# Properties predicted by machine learning for real and hypothetical materials (not calculations)

crystal & theory & n-SBH [eV] \\
\hline
Li-ended lithium aluminate (101) (γ-LiAlO2 type) covered by strontium(001) & ML-r2SCAN+rVV10 with HSE06 band edges & 0.85 \\
molybdenum trioxide (100) (molybdite type) covered by barium(110) & ML-r2SCAN+rVV10 with HSE06 band edges & 0.31 \\
yttrium orthovanadate (110) (zircon type) covered by iridium(001) & ML-r2SCAN+rVV10 with HSE06 band edges & 0.75 \\
titanium dioxide (101) (rutile structure) covered by platinum(001) & ML-r2SCAN+rVV10 with HSE06 band edges & 0.95 \\
Ti-ended calcium titanate (010) (orthorhombic perovskite type) covered by cobalt aluminide (110) & ML-r2SCAN+rVV10 with HSE06 band edges & 0.40 \\
Hf-ended strontium hafnate (010) (orthorhombic perovskite type) covered by copper(111) & ML-r2SCAN+rVV10 with HSE06 band edges & 2.58 \\
magnesium titanate (0001) (ilmenite type) covered by thallium(0001) & ML-r2SCAN+rVV10 with HSE06 band edges & 1.63 \\
gallium phosphate (01−12) (berlinite type) covered by scandium trialuminide (111) & ML-r2SCAN+rVV10 with HSE06 band edges & 2.03 \\
titanium dioxide (110) (brookite structure) covered by osmium(0001) & ML-r2SCAN+rVV10 with HSE06 band edges & 0.59 \\
Mg-ended potassium magnesium fluoride (001) (cubic perovskite type) covered by molybdenum(110) & ML-r2SCAN+rVV10 with HSE06 band edges & 4.05 \\
SnO2-ended barium stannate (001) (cubic perovskite type) covered by hafnium(0001) & ML-r2SCAN+rVV10 with HSE06 band edges & -0.69 \\
Co(0001) on MgO(110) (rock salt structure) & ML-r2SCAN+rVV10 with HSE06 band edges & 3.01 \\
Tl(0001) on Al2SiO5(101) (andalusite structure) & ML-r2SCAN+rVV10 with HSE06 band edges & 2.28 \\
Cd(0001) on GeO2(0001) (quartz structure) & ML-r2SCAN+rVV10 with HSE06 band edges & 0.18 \\
zirconia(101) (tetragonal zirconia structure) covered by bismuth(0001) & ML-r2SCAN+rVV10 with HSE06 band edges & 1.68 \\
tantalum(V) nitride (110) (pseudobrookite type) covered by platinum(111) & ML-r2SCAN+rVV10 with HSE06 band edges & 0.85 \\
Ni(111) on Ga2O3(11−20) (corundum structure) & ML-r2SCAN+rVV10 with HSE06 band edges & 0.95 \\
gallium oxide (0001) (corundum structure) covered by nickel monoaluminide (110) & ML-r2SCAN+rVV10 with HSE06 band edges & 0.93 \\
niobium pentoxide (111) (B-type pentoxide type) covered by CuPd(110) & ML-r2SCAN+rVV10 with HSE06 band edges & 0.74 \\
potassium bromide (001) (rock salt type) covered by CuZn(110) & ML-r2SCAN+rVV10 with HSE06 band edges & 2.96 \\
Al$_2$SiO$_5$(001) (andalusite type) covered by titanium nitride (001) & ML-r2SCAN+rVV10 with HSE06 band edges & 2.51 \\
Zr-ended strontium zirconate (010) (orthorhombic perovskite type) covered by iron(110) & ML-r2SCAN+rVV10 with HSE06 band edges & 1.78 \\
zirconia(001) (baddeleyite structure) covered by cadmium(0001) & ML-r2SCAN+rVV10 with HSE06 band edges & 0.91 \\
calcium fluoride (110) (fluorite type) covered by lead(111) & ML-r2SCAN+rVV10 with HSE06 band edges & 4.30 \\
calcium oxide (110) (rock salt type) covered by gallium(010) & ML-r2SCAN+rVV10 with HSE06 band edges & 1.74 \\
disilicon dinitride oxide (010) (sinoite type) covered by bismuth(0001) & ML-r2SCAN+rVV10 with HSE06 band edges & 4.05 \\
calcium molybdate (112) (scheelite type) covered by gold(001) & ML-r2SCAN+rVV10 with HSE06 band edges & 1.25 \\
indium oxide (01−12) (corundum structure) covered by cobalt aluminide (110) & ML-r2SCAN+rVV10 with HSE06 band edges & -0.44 \\
yttrium disilicate (110) (thortveitite type) covered by nickel monoaluminide (110) & ML-r2SCAN+rVV10 with HSE06 band edges & 2.29 \\
scandium nitride (001) (rock salt type) covered by barium(110) & ML-r2SCAN+rVV10 with HSE06 band edges & -0.50 \\
Ti-ended lead titanate (100) (tetragonal perovskite type) covered by indium(101) & ML-r2SCAN+rVV10 with HSE06 band edges & 0.61 \\
YLF(112) (scheelite type) covered by zirconium(0001) & ML-r2SCAN+rVV10 with HSE06 band edges & 3.19 \\